Machine-learning estimates, not calculations

crystal; case; theory; binding energy associated with N_O(-1) + Hf_i(+4) → N_O–Hf_i(+3) [eV]
monoclinic HfO2; N replacing an O atom paired with a Hf interstitial; estimated HSE06; 1.79